These calculated values have been blurred a little, so none is exact.

The table lists the approximate HSE06 binding energy for neutral defects (energy released on pairing) for a Si substitutional on Ga neighboring a Mg substitutional on Zn in indium gallium zinc oxide (#10, alloy with ordered site occupancy) as about -0.39 eV.
Here the conduction band lineup (InF3 measured from La2O3) for the InF3(0001)/trigonal La2O3(0001) heterointerface is given by approximate r2SCAN+rVV10 with HSE06 band edges as -3.01 eV.
Approximate r2SCAN+rVV10 with HSE06 band edges conduction band lineup (SrTe measured from SrMg2N2) for the SrTe(100)/SrMg2N2(0001) heterointerface: about -1.2 eV.
Applied to MgS0.8125Te0.1875/CdS0.4375Se0.5625 on InP(001), approximate HSE06 + spin-orbit coupling gives the conduction band lineup (CdS0.4375Se0.5625 measured from MgS0.8125Te0.1875) as -1.39 eV.
This section concerns Mg incorporated on Ga or In sites at the In0.25Ga0.75N/GaN(0001) heterojunction interface (2.85·10¹⁴ at./cm²), whose substitutional impurity energy on the gallium site in the second atomic plane of In0.25Ga0.75N, referenced to the principal interface site in approximate r2SCAN is 0.0 eV.
Density functional theory with approximate r2SCAN with HSE06 band edges puts the hole Schottky barrier for the CaAu5/ZnSe(001) contact (remark: this method failed its lab check) at about 1.4 eV.
Using approximate HSE06, we find that the (2-/0) transition level below the conduction band for the F interstitial neighboring a B substitutional in germanium is -0.46 eV.
Note on a P substitutional on Si neighboring a P substitutional on Si in β-trisilicon tetranitride (#176) (remark: P_Si–P_Si(-6) may not be converged; some electrons of P_Si–P_Si(-6) may be the host's own; some electrons of P_Si(-3) may be the host's own): binding energy for (P_Si–P_Si)[6-] from P_Si[3-] + P_Si[3-] (energy released on pairing) with approximate PBE0 is about -1.5 eV.
The electron injection barrier shift that approximate r2SCAN (VASP, unrelaxed, cells: 2) assigns to P for Si in plane 4 (site 7, with 4 Si as neighbours) at a contact of amorphous Ti0.50Si0.50 on Si, wide sample 5 is -0.5 eV.
The approximate r2SCAN+rVV10 with HSE06 band edges data give the valence band lineup (AgInS2 measured from PrScO3) for the AgInS2(110)/PrScO3(100) heterointerface (remark: 4f levels left out) as about 1.98 eV.
Property: valence band lineup (BaSnO3 measured from SrZrO3); system: a BaSnO3/SrZrO3 heterostructure on a (001) BiInO3 substrate; approximate dielectric-dependent hybrid + spin-orbit coupling value: about 0.0 eV.
For migration of the Ga interstitial in 4H-carborundum (q = +3), the migration energy for two-dimensional diffusion in the (0 0 1) plane expected from approximate HSE06 is about 1.76 eV.
